## Mn₂In₄O₉ in C2/c, no. 15
ML-r2SCAN+U results
mh: 6.4 mₑ

## C₁₂H₁₄N₄Ge₂ in P1, no. 1
ML-r2SCAN+rVV10 results
mh: 5.2 mₑ

## CaMgPCl in R3̄m, no. 166
ML-r2SCAN+rVV10 results
mh: 1.56 mₑ

## Hg₆PN₂F₃ in P4/n, no. 85
ML-r²SCAN results
mh: 0.97 mₑ

## Tl₃Co₂Cu₄As₃S₁₂ in Fmmm, no. 69
ML-r²SCAN results
mh: 2.25 mₑ

## Mn₂BeGa₄O₁₀ in C2/m, no. 12
ML-r²SCAN results
mh: 6.4 mₑ

## CsTeO₄ in Cccm, no. 66
ML-r²SCAN results
mh: 6.9 mₑ

## C5H3Ag2N2O5V in P-1
ML-r2SCAN+rVV10 results
mh: 5.4 mₑ

## CsAgCdS2 in Cccm, carriers: holes
ML-HSE06 with spin-orbit coupling where it matters, averaged at 300 K, over all directions results
HSE06 mean hole effective mass mh*: 1.01 mₑ

## Sr₄MgO₅ in I4, no. 79
ML-HSE06 with spin-orbit coupling where it matters, averaged at 300 K, over all directions results
HSE06 mean hole effective mass mh*: 1.87 mₑ

## KZrInPbI₂Cl₆ in P1̄, no. 2
ML-r2SCAN+rVV10 results
mh: 1.30 mₑ

## Bi3In4S10 in P-1
ML-r²SCAN results
mh: 2.40 mₑ

## CsNaSe in Pnma, no. 62
ML-r2SCAN+rVV10 results
mh: 2.06 mₑ

## CsBrF₆ in R3̄, no. 148
ML-r²SCAN results
mh: 14.6 mₑ

## PdRhF₆ in P2₁/c, no. 14
ML-r²SCAN results
mh: 3.7 mₑ

## NaNbO₃ in Cmcm, no. 63
ML-r²SCAN results
mh: 2.23 mₑ

## KYMo₂O₈ in Pbcn, no. 60
ML-r²SCAN results
mh: 4.1 mₑ

## BaPuGa₆AgO₁₄ in C2/c, no. 15
ML-r2SCAN+U results
mh: 11.6 mₑ

## CsNaS₂ in Pm, no. 6
ML-r2SCAN+rVV10 results
mh: 2.06 mₑ

## LiCaRhH₆ in F4̄3m, no. 216
ML-r²SCAN results
mh: 6.8 mₑ

## ScGaS₂ in P6₃/mmc, no. 194, carriers: holes
ML-HSE06 with spin-orbit coupling where it matters, averaged at 300 K, over all directions results
HSE06 mean hole effective mass mh*: 0.271 mₑ

## Rb₂LiInCl₆ in P1, no. 1
ML-r²SCAN results
mh: 4.7 mₑ

## CsB₃Se₅ in P2₁/c, no. 14
ML-r2SCAN+rVV10 results
mh: 2.06 mₑ

## AcCl₂F in R3m, no. 160
ML-r2SCAN+rVV10 results
mh: 2.52 mₑ

## BaGe₂NbN₅ in P2₁2₁2₁, no. 19
ML-r2SCAN+rVV10 results
mh: 3.5 mₑ

## Sc₆MoO₁₂ in R3̄, no. 148
ML-r²SCAN results
mh: 3.3 mₑ

## K3MnH8 in I-42m
ML-r²SCAN results
mh: 15.4 mₑ

## FrLaMg₆Ag₂F₁₈ in Pca2₁, no. 29
ML-r²SCAN results
mh: 33 mₑ

## Na₃Bi₂O₆ in P4₁, no. 76
ML-r²SCAN results
mh: 10.7 mₑ

## MgTiTeO₆ in P4₂nm, no. 102
ML-r2SCAN+U results
mh: 2.01 mₑ

## K₂RbNa₂Tl₄Ag₃O₆ in C222₁, no. 20
ML-r²SCAN results
mh: 1.35 mₑ

## InAg₃Tl₄O₁₂ in Im3̄, no. 204
ML-r2SCAN+U results
mh: 2.42 mₑ